Formula; Space group; Theory; Result
Sc5Hf6Al; Immm, no. 71; ML-r2SCAN; volume-normalized absorption cross section of a small nanosphere in water (400–700 nm) 18 μm²/μm³
WSeS; F-43m, no. 216; ML-r2SCAN; piezoelectric coefficient d33 maximized over crystal orientation 1 pC/N